# Output of a DFT surrogate (not first-principles results)

Formula & Symmetry & System & Method & Remark & Result \\
\hline
(111) Cu$_{3}$BO$_{4}$ surface & F-43m, No. 216 & - & ML-r2SCAN+rVV10 & - & E$_{surf}$ 0.83 J/m2 \\
Ga$_{2}$AlVO$_{6}$ & R3, No. 146 & - & ML-r2SCAN+U & without LO-TO splitting & highest optical phonon frequency at Γ 718 cm^-1 \\
Nb$_{13}$Au$_{3}$ & Amm2, No. 38 & - & ML-r2SCAN meta-GGA & - & predicted band gap 0.00 eV \\
Cs$_{3}$Sr$_{2}$PaO$_{6}$ & Pm, No. 6 & - & ML-r2SCAN meta-GGA & - & m$_{h}$ 3.14 m₀ \\
La2NiO4 & Cmce & (100) surface & ML-RPBE & - & *HCOO adsorption energy ΔE from RPBE -1.14 eV \\
Ta3Zn on amorphous Al2O3 with 4.5 O/nm² between them & - & - & ML-r2SCAN meta-GGA & a learned potential made the glass & unrelaxed work of separation 2.36 J/m2 \\
amorphous MgSiAlO$_{x}$ (Mg:Si:Al = 46:46:8) & - & - & ML-r2SCAN meta-GGA & a learned potential made the glass & formation energy -2.95 eV per atom \\
In2Se5 & C2/m & In on Se's site, in the growth that favours it most & ML-r2SCAN+rVV10 with HSE06 band edges & further charges may be stable & midgap formation energy 1.08 eV \\
amorphous Ge–Se (3 at.% Ge and 97 at.% Se) & - & - & ML-r2SCAN+rVV10 & a learned potential made the glass & mass density ρ$_{m}$ 4.18 g/cc \\
Pb3TeSe6 & C2/c & (31-1) surface & ML-r2SCAN+rVV10 & - & IP 4.99 eV \\
In0.5Ga0.5As/InAs0.8125Sb0.1875 on InAs(001) & - & - & ML-HSE06 with spin–orbit coupling & this method failed a lab check & ΔE$_{c}$ (InAs$_{0.8125}$Sb$_{0.1875}$ relative to In$_{0.5}$Ga$_{0.5}$As) -0.06 eV \\
Ga2AlN3 & Imm2 & Si on Al's site & ML-HSE06 hybrid DFT & further charges may be stable & trap level E$_{t}$ − E$_{v}$ (+1/0) 3.73 eV \\
(411) Pt$_{8}$Sb surface & I4/mmm, No. 139 & - & ML-r2SCAN meta-GGA & - & workfunction 5.24 eV \\
Ba$_{2}$InTaO$_{6}$ (barium indium tantalate) & P2$_{1}$/c, No. 14 & (10-1) facet, from the bulk band edges & ML-r2SCAN meta-GGA & - & IP 6.35 eV \\
LaScO3/Sr0.5Pb0.5Sn0.75Ge0.25O3 on CaZr0.75Ti0.25O3(001) & - & - & an ML model of a dielectric-dependent hybrid with spin–orbit coupling & this method failed a lab check & ΔE$_{c}$ (Sr$_{0.5}$Pb$_{0.5}$Sn$_{0.75}$Ge$_{0.25}$O$_{3}$ relative to LaScO$_{3}$) -2.86 eV \\
Y10Lu3Hf6N14 & P-1 & (103) surface & ML-r2SCAN meta-GGA & - & workfunction 2.65 eV \\
Hf$_{8}$Ni$_{21}$ & P-1, No. 2 & - & ML-r2SCAN meta-GGA & - & predicted band gap 0.00 eV \\
VNbLa$_{4}$ & Immm, No. 71 & - & ML-r2SCAN meta-GGA & - & G-modulus 17.8 GPa \\
LiBaZr$_{2}$F$_{11}$ & I4/m, No. 87 & - & ML-r2SCAN meta-GGA & - & ε$_{∞}$ 2.47 \\
CrP (chromium phosphide) & P6$_{3}$/mmc, No. 194 & - & ML-r2SCAN meta-GGA & - & formation energy -0.60 eV per atom \\
Zr$_{3}$TeO$_{8}$ & Pc, No. 7 & - & ML-r2SCAN meta-GGA & - & ε(0) 26.1 \\
amorphous Zr54Hf46 oxynitride with 87% N & - & - & ML-r2SCAN+rVV10 & a learned potential made the glass & modulus of elasticity 162 GPa \\
W$_{6}$BiO$_{12}$ & R-3, No. 148 & Bi_W + W_Bi antisite pair, charge: 0 & ML-r2SCAN meta-GGA & - & defect formation energy E$_{form}$ of a closely spaced antisite pair 3.41 eV \\
K2Pd(SO4)2 & P-1 & - & ML-r2SCAN meta-GGA & - & ε(0) 5.08 \\